Estimates, from a fitted model

# ML-estimated bulk modulus K [GPa]; ML-estimated Debye temperature Θ_D [K]; ML-estimated modulus of rigidity [GPa]
HgSe₀.₈₇S₀.₁₃ = 56 144 14.9
TlMn₂Lu₂ = 71 220 37.6
S₀.₉O₀.₁ = 10 190 6.2
NaCo(SiO3)2 = 120 651 70
YHO2 = 100 473 50
Eu0.95Sr0.05Se = 52 226 30.1
B₄Ge = 160 893 136
Hf3MnS8 = 45 243 28.3
KTi2V3O12 = 66 442 36.6
Cu₆In₃V₄K₃O₂₂ = 78 375 35.7
LiAg₃Cr₂O₆ = 120 346 41.1
SeBP₂ = 42 340 30.6
Cr₂PbSe₄ = 61 212 27.0
C₂Dy₂Mg = 100 365 60
Pd₃BaO₆ = 140 345 48.1
Al0.4Ga0.6PO4 = 35 435 29.2
Al6Se = 69 414 37.2
CaY2Fe2O7 = 170 518 75
Ba₀.₂FIMn₀.₈ = 28 173 13.0
Ta₀.₉₆Mo₀.₀₄C₀.₉₈ = 340 590 218
MgYbCl₅ = 22 211 12.3
Cr₂GeO₄ = 130 496 70
Ba3TaCoO7 = 110 334 52
WInHo₃O₉ = 160 400 72